Machine-learning estimates, not calculations

| formula | method | remark | ideal work of separation (W_sep) [J/m^2] |
|---|---|---|---|
| TiRe(110) [Pm-3m]/Fe3Al2Si4(010) [Cmcm] | estimated r²SCAN+rVV10 | - | 4.21 |
| RuO2(101) [P4_2/mnm]/B6O(0001) [R-3m] | estimated r²SCAN+rVV10 | this method failed a lab check: work of separation | 4.48 |
| PtCoO2(0001) [R-3m]/Pd2Ge(11-21) [P-62m] | estimated r²SCAN+rVV10 | - | 4.57 |
| InGaO3(10-10) [P6_3/mmc]/Ta3N5(001) [Cmcm] | estimated r²SCAN+rVV10 | - | 1.28 |
| YSi2(10-10) [P6/mmm]/Al(111) [Fm-3m] | estimated r²SCAN+rVV10 | - | 1.56 |
| ZrN(100) [Fm-3m]/Mn2Au(001) [I4/mmm] | estimated r²SCAN+rVV10 | - | 3.46 |
| PrOCl(001) [P4/nmm]/Cu2ZnGeSe4(001) [I-42m] | estimated r²SCAN+rVV10 | - | 0.45 |
| SrTiO3(110) [Pm-3m]/InGaN2(100) [Pmc2_1] [wurtzite (11-20)] | estimated r²SCAN+rVV10 | - | 1.63 |